ML-r²SCAN+rVV10 predicts that cubic In2Sn2O7 (space group Fd-3m, No. 227) has a shear elastic modulus of 83 GPa.

ML-r2SCAN meta-GGA gives 43.9Al2O3-33.1MgO-23SiO2 glass (mol%) (remark: a learned potential made the glass) a formation energy per atom (ΔEf) of -3.0 eV per atom.

ML-r²SCAN+rVV10 gives a cubic NdCd (100)/cubic YH2 (111) junction (remark: this method failed a lab check) a work of separation per unit area of 1.4 J/m^2.

ML-r2SCAN meta-GGA predicts that triclinic Cs2TaF7 (space group P1, No. 1) (remark: without LO-TO splitting) has a highest optical phonon frequency at Γ of 665 cm-1.

ML-r2SCAN meta-GGA gives monoclinic Ba2Ca5In2SiSb6P6 (021) (space group Cc, No. 9) a γ_surf of 0.6 J/m^2.

ML-r2SCAN meta-GGA predicts that monoclinic Lu3P4NO13 (space group P2, No. 3) (at a temperature of 300 K) has a κL (isotopically pure) of 2.2 W/mK.

ML-r²SCAN+rVV10 with HSE06 band edges predicts that a vacant selenium site in orthorhombic Na2Zn3Se4 (space group Fddd, No. 70) (at the allowed chemical potentials that minimize its formation energy) (remark: further charges may be stable) has a formation energy with the Fermi level at midgap of 1.7 eV.

ML-r²SCAN with HSE06 band edges predicts that selenium at the phosphorus position in tetragonal MgP2 (space group P43212, No. 96) (remark: further charges may be stable) has a (+/0) CTL above the VBM of 1.5 eV.

ML-HSE06 hybrid DFT predicts that gallium at the lithium position in cation-ordered rocksalt Li3NbO4 (remark: further charges may be stable) has a (0/-) CTL above the VBM of 4.7 eV.

ML-r2SCAN meta-GGA predicts that tetragonal LaAu2F8 (space group I422, No. 97) has a predicted electronic band gap of 0.0 eV.

ML-HSE06 hybrid DFT predicts that trigonal Cu2Ni2SnHg4WO10 (space group P3m1, No. 156) has a predicted electronic band gap of 0.8 eV.

an ML model of a learned potential predicts that Si0.71Ti0.29ON0.667 glass has a ρ of 3.0 g/cm3.

ML-r²SCAN, quasi-harmonic to first order gives cubic V3W3Nb2 (space group Ia-3d, No. 230) a r²SCAN orientation-averaged coefficient of linear thermal expansion at room temperature of 6 ×10⁻⁶ K⁻¹.

ML-r²SCAN+rVV10 predicts that Cd (0001) on an O-terminated PtCoO2 (01−11) substrate (remark: this method failed a lab check) has an interface separation energy of 1.7 J/m^2.

ML-r2SCAN meta-GGA predicts that tetragonal BaAgInSn2 (space group I4mm, No. 107) has a ΔHf of -0.4 eV per atom.

ML-r2SCAN meta-GGA gives ScAlIrO6 (space group P-31c) (at 300 K) a κL (isotopically pure) of 11 W/mK.

ML-r2SCAN meta-GGA gives orthorhombic Ba2Ca4Mg3P6 (space group Cmc21, No. 36) a high-frequency dielectric constant ε∞ (r2SCAN) of 7.4.

ML-r²SCAN with HSE06 band edges predicts that nitrogen at the oxygen position in rhombohedral Sc6SeO12 (space group R-3, No. 148) (remark: further charges may be stable) has a (0/-) CTL above the VBM of 2.1 eV.

ML-r²SCAN+rVV10 predicts that ZnAlBiTe (space group R3m) has a shear elastic modulus of 25 GPa.

ML-r2SCAN meta-GGA gives a film of Cu3Se2 on AlSb (001) an interface energy of 0.0 J/m^2.

ML-r²SCAN+rVV10 predicts that Rh (111) on a C-terminated Ti3AlC (111) substrate (remark: this method failed a lab check) has an interface separation energy of 5.4 J/m^2.

ML-r²SCAN+U gives monoclinic MgNiMnO4 (space group C2/m, No. 12) a shear elastic modulus of 74 GPa.

ML-r2SCAN meta-GGA predicts that amorphous Si43H57 at 1.720 g/cm³ (remark: a learned potential made the glass) has a low-frequency dielectric constant of 7.2.

ML-r²SCAN+rVV10 with HSE06 band edges gives P42/nmc Zn3P2(001) on Fd-3m Ge(100), fit 2 a VBO (Zn3P2 relative to Ge) of -0.5 eV.